Estimates from a network trained on simulations for real and hypothetical materials.

When Fe2RhYZn (Imm2) is calculated with ML-r2SCAN meta-GGA, the imaginary part of the interband dielectric function at 1.5 eV is 25.

When Pt2Zr13 (P-1) is calculated with ML-r2SCAN meta-GGA, the imaginary part of the interband dielectric function at 1.5 eV is 32.

When TaInCo3Cu5 (Immm) is calculated with ML-r2SCAN meta-GGA, the imaginary part of the interband dielectric function at 1.5 eV is 33.

We ran ML-r2SCAN+rVV10 on AsBaLaY (R3m) and found that its imaginary part of the interband dielectric function at 1.5 eV is 11.

We ran ML-r2SCAN meta-GGA on MgPd3Zr8 (P4/mmm) and found that its imaginary part of the interband dielectric function at 1.5 eV is 33.

We ran ML-r2SCAN meta-GGA on FeIrPtIn (Pm) and found that its imaginary part of the interband dielectric function at 1.5 eV is 25.

We ran ML-r2SCAN meta-GGA on B3In2Se2 (R-3m) and found that its imaginary part of the interband dielectric function at 1.5 eV is 7.

We ran ML-r2SCAN meta-GGA on GaTe3Y4 (P-62m) and found that its imaginary part of the interband dielectric function at 1.5 eV is 12.

We ran ML-r2SCAN+rVV10 on ordered PdS0.5Se1.5 (C2/m) and found that its imaginary part of the interband dielectric function at 1.5 eV is 30.

When AlGe2Pa2 (Cmmm) is calculated with ML-r2SCAN meta-GGA, the imaginary part of the interband dielectric function at 1.5 eV is 28.

When Ge2Nb2Ti (P4/mbm) is calculated with ML-r2SCAN meta-GGA, the imaginary part of the interband dielectric function at 1.5 eV is 28.

When FeGa2Nd2Ni (P4mm) is calculated with ML-r2SCAN meta-GGA, the imaginary part of the interband dielectric function at 1.5 eV is 24.

When MgAg6Sn2 (P42/mnm) is calculated with ML-r2SCAN meta-GGA, the imaginary part of the interband dielectric function at 1.5 eV is 27.

When Cu10Pd2Sr (Fmmm) is calculated with ML-r2SCAN meta-GGA, the imaginary part of the interband dielectric function at 1.5 eV is 18.

We ran ML-r2SCAN meta-GGA on AgIn3Sr6 (P21/m) and found that its imaginary part of the interband dielectric function at 1.5 eV is 21.

When Sr5Mo2C7 (Cmmm) is calculated with ML-r2SCAN meta-GGA, the imaginary part of the interband dielectric function at 1.5 eV is 8.

When Ba2InAu2 (C2/m) is calculated with ML-r2SCAN meta-GGA, the imaginary part of the interband dielectric function at 1.5 eV is 19.

We ran ML-r2SCAN meta-GGA on CoGa4La2Sn2 (I4/mmm) and found that its imaginary part of the interband dielectric function at 1.5 eV is 31.

We ran ML-r2SCAN meta-GGA on MgMo4Ta3 (P4/mmm) and found that its imaginary part of the interband dielectric function at 1.5 eV is 28.

When Ca5AgHf4 (I-42m) is calculated with ML-r2SCAN meta-GGA, the imaginary part of the interband dielectric function at 1.5 eV is 22.

When Ba2PtSn3 (Cm) is calculated with ML-r2SCAN meta-GGA, the imaginary part of the interband dielectric function at 1.5 eV is 20.

When Mg2Rh3Sc (P6/mmm) is calculated with ML-r2SCAN meta-GGA, the imaginary part of the interband dielectric function at 1.5 eV is 25.

We ran ML-r2SCAN meta-GGA on GaOY2 (P63/mmc) and found that its imaginary part of the interband dielectric function at 1.5 eV is 21.

When ordered Sr0.5Ca0.5PtSn (P-3m1) is calculated with ML-r2SCAN meta-GGA, the imaginary part of the interband dielectric function at 1.5 eV is 12.

We ran ML-r2SCAN meta-GGA on ScY2Au (I4/mmm) and found that its imaginary part of the interband dielectric function at 1.5 eV is 19.

When Au2Bi4PrY (P4mm) is calculated with ML-r2SCAN+rVV10, the imaginary part of the interband dielectric function at 1.5 eV is 30.

When ordered Ca2ScAl1.5Ga1.5Pt4 (Cmmm) is calculated with ML-r2SCAN meta-GGA, the imaginary part of the interband dielectric function at 1.5 eV is 22.

When AlP5Sc4 (I4/m) is calculated with ML-r2SCAN meta-GGA, the imaginary part of the interband dielectric function at 1.5 eV is 14.

We ran ML-r2SCAN meta-GGA on As2BaMnNi (I-4m2) and found that its imaginary part of the interband dielectric function at 1.5 eV is 8.

We ran ML-r2SCAN meta-GGA on AsIn5Pd6 (Cmmm) and found that its imaginary part of the interband dielectric function at 1.5 eV is 20.

We ran ML-r2SCAN meta-GGA on CoPt4Sc2Zn6Zr3 (P3121) and found that its imaginary part of the interband dielectric function at 1.5 eV is 25.

We ran ML-r2SCAN meta-GGA on Ge2Ir3Pd6Zn10 (P4/mmm) and found that its imaginary part of the interband dielectric function at 1.5 eV is 21.